Formula & Space group & Method & mh* [m₀] \\
\hline
Ca7GeRu2I12Br12 & P1 & ML-r²SCAN+rVV10 & 7.5 \\
CaRb2CrF8 & P-1 & ML-r²SCAN+U & 17.4 \\
KNaAgSb & P2_1/m & ML-r²SCAN+rVV10 & 1.11 \\
Li2MnCd3O6 & C2/m & ML-r2SCAN & 1.72 \\
CsGaAs2O7 & P-1 & ML-r2SCAN & 8.5 \\
C9H13NOSe2 & P2_1/m & ML-r²SCAN+rVV10 & 4.4 \\
Cs3Tb3Al4Zn3Se15 & Cmcm & ML-r²SCAN+rVV10 & 1.52 \\
Ca4Mn3AlO10 & Pm & ML-r²SCAN+U & 1.95 \\